Formula; Symmetry; Case; Method; Remark; Result
a-Si0.5Ta0.31Ti0.1Al0.09O2.11; -; -; an ML model of a learned potential; -; mass density ρm 3.80 g/cm3
Rb2ThO3; C2/m; -; ML-DFT (r2SCAN); -; electron effective mass m* 0.52 m_0
K4CuNi3(PO4)4; Pm; -; ML-r²SCAN+U; -; compression modulus 74 GPa
Nd3N2SeBr; Pnma; (011) surface; ML-r²SCAN+rVV10; 4f levels left out; IP 4.37 eV
a-AlBYOx (Al:B:Y = 49:40:11); -; -; ML-DFT (r2SCAN); a learned potential made the glass; low-frequency dielectric constant 7.5
junction between AgSb0.5Nb0.5O3 and NaNbO3 grown on Ba0.5Sr0.5TiO3(001); -; -; an ML model of a dielectric-dependent hybrid + SOC; this method failed a lab check; ΔEv (first layer relative to the second layer) 0.39 eV
a-Sr0.74Al0.14Mg0.12O1.07; -; -; ML-DFT (r2SCAN); a learned potential made the glass; low-frequency dielectric constant 13.0
AgYGeS3; Cmcm; -; ML-DFT (r2SCAN); -; hole eff. mass 0.79 m_0
ZrSiS contact to single-layer GaSe; -; -; ML-r²SCAN+rVV10; -; work of separation without relaxation 0.27 J/m^2
GdTi7Co16Pd8; Pm; -; ML-DFT (r2SCAN); -; compression modulus 166 GPa
RuOs2Te6; Pbca; (001) surface; ML-DFT (r2SCAN); -; surface formation energy 1.08 J/m^2
SrTa6O16; Amm2; -; ML-DFT (r2SCAN); -; electronic part of the relative permittivity at the r²SCAN level 5.09
CuBe2TlTe4; I-4; temperature: 300; ML-DFT (r2SCAN); -; isotope-pure κph at T = 300 K, averaged over directions (BTE, r2SCAN) 7.2 W/m·K
In3Ni2Au; Cmmm; -; ML-DFT (r2SCAN); -; shear modulus μ 35.5 GPa
amorphous Al43C33La24 oxide; -; -; an ML model of a learned potential; -; mass density ρm 4.01 g/cm3
(101) NiPt surface; P4/mmm; -; ML-BEEF-vdW, on RPBE's structures; -; HCOO adsorption energy (BEEF-vdW) -0.90 eV